Estimates, from a fitted model

Columns: ML-estimated Poisson coefficient; ML-estimated volume per atom [Å³]; ML-estimated indentation hardness [GPa]; ML-estimated Debye temperature [K]
F7 Rb3 Re1 0.31 17.71 1.68 221
Y0.94Ca0.06 0.26 33.5 0.52 233
Zr2.6Rh2Sn0.4 0.36 18.37 7.2 265
N1 P1 0.20 13.00 10.7 528
Ge2 N2 S1 0.21 16.04 8.8 442
Dy2Sr0.95Ba0.05Al2O7 0.24 11.33 12.6 580
Al1.6C3N0.4 0.26 10.66 14.1 728
C3 Hf3 N2 Ta2 0.21 11.69 22.7 509
Fe1 N2 0.22 8.07 16.7 758
Ni4Sb6.59Sn5.41 0.28 22.6 4.37 254
cubic Ti3Zr2Ca1.8C1.2N2 [Fm-3m, no. 225] 0.23 15.84 8.2 494
PbTe0.6Se0.35S0.015Ta0.035 0.27 31.2 0.478 167
Al5As2P3 0.27 21.3 6.8 457
CaW0.9Mo0.1O4 0.31 12.97 3.93 342
O2 Sn1 Zn1 0.31 15.39 3.40 281
TiPCAs 0.25 14.25 6.8 449
H2 O2 Pb1 0.29 12.74 1.61 194
Ba1 O8 V2 Zr1 0.30 16.02 4.53 347
Mg0.01Cd0.99 0.31 21.6 0.282 205
RbPt0.5Te1.5 0.29 35.3 1.11 149
B6 Si5 0.17 11.23 20.1 937
V8Cr2NO9 0.27 9.94 11.3 593
P6 Pt20 Ti3 0.37 14.81 4.33 241